# Estimates from a network trained on simulations for possibly hypothetical materials (not first-principles results)

Compound, Symmetry, Theory, Reflectance (550 nm) [%]
YbFeH₃, #221, ML-DFT-r2SCAN, 35.1
YSbS, #62, ML-DFT-r2SCAN, 45.8
shandite-type Rh₃In₂S₂, -, ML-DFT-r2SCAN, 46.8
Sc6Bi3As2S, C2/m, ML-DFT-r2SCAN, 41.4